# Estimates from a network trained on simulations

According to ML-r²SCAN with HSE06 band edges, the TiRe/InAlAs₂ (001) metal-semiconductor junction (remark: this method failed a lab check) has a hole injection barrier of 0.9 eV.
According to ML-r²SCAN with HSE06 band edges, Ni2Si on AlGaN2(0001) (remark: this method failed a lab check) has a hole injection barrier of 2.3 eV.
At the ML-r²SCAN with HSE06 band edges level, the YGa₆/GaN (0001̄) metal-semiconductor junction (remark: this method failed a lab check) shows a hole injection barrier of 2.5 eV.
According to ML-r²SCAN with HSE06 band edges, TiB2 on ZnTe(001) (remark: this method failed a lab check) has a hole injection barrier of 0.7 eV.